Calculated results with some random noise added

| formula | space group | system | functional | remark | result |
|---|---|---|---|---|---|
| zinc-blende ZnS | F-43m | sodium at a zinc site beside silver in place of one zinc atom | approximate HSE06 | the host may rearrange around Ag_Zn–Na_Zn(+1) | binding energy at E_F = the valence band's top 1.19 eV |
| ordered crystalline indium gallium zinc oxide | - | diffusion of interstitial vanadium, doubly positive, unpaired electrons: 3 | approximate r2SCAN | In r2SCAN a form with the displaced host atom further from the guest, or the host further rearranged, lies up to 0.3 eV below the lowest compact form; At the lowest form or the saddle a carrier is only weakly bound, and spreads over much of the supercell | migration barrier (along [0 1 0]) 1.15 eV |
| CaF2 | Fm-3m | -1 state of Sb atom at an interstitial site, fluorite-type | approximate HSE06 | The lowest form's or the saddle's largest moves, in the smaller cell and then in HSE06, add up to over 0.8 Å, so HSE06's value is less sure | energy barrier for diffusion (excluding formation) (in all three dimensions) 0.95 eV |
| monoclinic HfO2 | - | substitutional Sr on the Hf sublattice beside In replacing a Hf atom | approximate HSE06 | the host may rearrange around In_Hf–Sr_Hf(+2); the host may rearrange around Sr_Hf(+2) | energy released by the reaction In_Hf(0) + Sr_Hf(+2) → In_Hf–Sr_Hf(+2) -0.22 eV |
| zinc-blende GaP | - | S_P-V_P complex | approximate HSE06 | S_P–v_P(-2) can rearrange into a lower defect; S_P–v_P can rearrange into a lower defect; v_P(-3) can rearrange into a lower defect; v_P can rearrange into a lower defect; a lower state of v_P(-3) may be missing | energy released by the reaction S_P(+1) + v_P(-3) → S_P–v_P(-2) 1.31 eV |
| litharge-type SnO | - | single Ga atom replacing Sn in the first coordination shell of the Sn monovacancy | approximate HSE06 | - | pair binding energy (Ga_Sn(+1) + v_Sn(-2) → Ga_Sn–v_Sn(-1)) 1.25 eV |
| zinc-blende InP | - | vacancy left by a missing In atom immediately neighbouring Si at a site normally held by In | approximate HSE06 | Si_In–v_In can rearrange into a lower defect | transition level above valence band (-1/-2) 0.83 eV |
| 4H-SiC | - | N_C-F_i complex | approximate HSE06 | - | pair binding energy for a Fermi level at the conduction band's bottom 0.84 eV |